Output of a DFT surrogate for materials that may not exist (not first-principles results).

| Compound | Space group | Case | Functional | Result |
|---|---|---|---|---|
| CaEr₂Ge₁₁S₁₄Te₄ | P2/m | - | ML-r2SCAN | directionally averaged lattice thermal conductivity κ_l at 300 K for a monoisotopic composition (Peierls–Boltzmann equation, r2SCAN) 1.2 W/mK |
| C8H20AlN3 | P-1 | - | ML-r2SCAN | directionally averaged lattice thermal conductivity κ_l at 300 K for a monoisotopic composition (Peierls–Boltzmann equation, r2SCAN) 1.6 W/mK |
| Ba₇S₁₆Sn₈Sr | I4/m | temperature: 300 | ML-r²SCAN+rVV10 | directionally averaged lattice thermal conductivity κ_l at 300 K for a monoisotopic composition (Peierls–Boltzmann equation, r2SCAN) 0.8 W/mK |
| Al₂Se₄Zn | C2/m | - | ML-r²SCAN+rVV10 | directionally averaged lattice thermal conductivity κ_l at 300 K for a monoisotopic composition (Peierls–Boltzmann equation, r2SCAN) 1.9 W/mK |
| CdNiO₃ | P1̄ | T/K = 300 | ML-r²SCAN+U | κ_L (isotopically pure) 8 W/mK |
| O₇PdSe₂ | P2₁/c | T/K = 300 | ML-r2SCAN | κ_L (isotopically pure) 2.0 W/mK |
| Li6Te2S | I4/mmm | - | ML-r²SCAN+rVV10 | directionally averaged lattice thermal conductivity κ_l at 300 K for a monoisotopic composition (Peierls–Boltzmann equation, r2SCAN) 2.9 W/mK |
| AgTe₂W | P6₃/mmc | temperature: 300 | ML-r²SCAN+rVV10 | directionally averaged lattice thermal conductivity κ_l at 300 K for a monoisotopic composition (Peierls–Boltzmann equation, r2SCAN) 2.9 W/mK |
| N₃Sr₂Ta | C2/c | T/K = 300 | ML-r2SCAN | κ_L (isotopically pure) 2.3 W/mK |
| RbNaCaSiS4 | Cc | - | ML-r2SCAN | directionally averaged lattice thermal conductivity κ_l at 300 K for a monoisotopic composition (Peierls–Boltzmann equation, r2SCAN) 0.8 W/mK |
| H5C8O4F | I41/a | temperature: 300 | ML-r2SCAN | directionally averaged lattice thermal conductivity κ_l at 300 K for a monoisotopic composition (Peierls–Boltzmann equation, r2SCAN) 1.3 W/mK |
| La₇Nb₂₄O₇₂Sc | P1 | T/K = 300 | ML-r2SCAN | κ_L (isotopically pure) 2.2 W/mK |
| Ag₃Al₂Mg₄Te₁₀Tm | P2₁ | T/K = 300 | ML-r2SCAN | κ_L (isotopically pure) 0.9 W/mK |
| Cs₂MnO₄ | Pnma | T/K = 300 | ML-r²SCAN+U | κ_L (isotopically pure) 0.7 W/mK |
| HfLi₂Se₃ | C2/m | - | ML-r2SCAN | directionally averaged lattice thermal conductivity κ_l at 300 K for a monoisotopic composition (Peierls–Boltzmann equation, r2SCAN) 1.6 W/mK |
| CdS₄Zn₃ | Cm | T/K = 300 | ML-r²SCAN+rVV10 | κ_L (isotopically pure) 12 W/mK |
| AsCo₂GaTa₂ | I4̄2d | T/K = 300 | ML-r2SCAN | κ_L (isotopically pure) 20 W/mK |
| NbO₆Ta₂Y | Cmcm | T/K = 300 | ML-r2SCAN | κ_L (isotopically pure) 23 W/mK |
| AuBr₄Cs | P2₁/c | T/K = 300 | ML-r²SCAN+rVV10 | κ_L (isotopically pure) 0.31 W/mK |
| B₂Ba₂MgO₆ | C2/m | T/K = 300 | ML-r2SCAN | κ_L (isotopically pure) 4 W/mK |
| Al₈As₇N | F4̄3m | T/K = 300 | ML-r2SCAN | κ_L (isotopically pure) 35 W/mK |
| NaO₂Sm | R3̄m | - | ML-r2SCAN | directionally averaged lattice thermal conductivity κ_l at 300 K for a monoisotopic composition (Peierls–Boltzmann equation, r2SCAN) 6 W/mK |
| Rb2Be3S4 | Ibam | - | ML-r²SCAN+D4 | directionally averaged lattice thermal conductivity κ_l at 300 K for a monoisotopic composition (Peierls–Boltzmann equation, r2SCAN) 3 W/mK |
| CeHo₃S₆ | P2₁/m | temperature: 300 | ML-r2SCAN | directionally averaged lattice thermal conductivity κ_l at 300 K for a monoisotopic composition (Peierls–Boltzmann equation, r2SCAN) 3 W/mK |
| H₉Ir₂K₃ | P6₃/mmc | - | ML-r2SCAN | directionally averaged lattice thermal conductivity κ_l at 300 K for a monoisotopic composition (Peierls–Boltzmann equation, r2SCAN) 2.0 W/mK |
| HfSnO4 | Pmmm | - | ML-r2SCAN | directionally averaged lattice thermal conductivity κ_l at 300 K for a monoisotopic composition (Peierls–Boltzmann equation, r2SCAN) 29 W/mK |
| As₄In₂SiZn | I4̄2m | T/K = 300 | ML-r²SCAN+rVV10 | κ_L (isotopically pure) 13 W/mK |
| Br₆Mg₂NaTl | R3 | temperature: 300 | ML-r²SCAN+D4 | directionally averaged lattice thermal conductivity κ_l at 300 K for a monoisotopic composition (Peierls–Boltzmann equation, r2SCAN) 0.6 W/mK |
| Be2O2(MoO3) | P21/c | at 300 K | ML-r²SCAN+U | κ_L (isotopically pure) 7 W/mK |
| C₂Li₂ScY | P4̄m2 | temperature: 300 | ML-r2SCAN | directionally averaged lattice thermal conductivity κ_l at 300 K for a monoisotopic composition (Peierls–Boltzmann equation, r2SCAN) 15 W/mK |
| B₄O₆SSeSr₂ | P1̄ | T/K = 300 | ML-r2SCAN | κ_L (isotopically pure) 2.2 W/mK |
| BaCr₂O₈Zn | R3̄ | temperature: 300 | ML-r2SCAN | directionally averaged lattice thermal conductivity κ_l at 300 K for a monoisotopic composition (Peierls–Boltzmann equation, r2SCAN) 1.8 W/mK |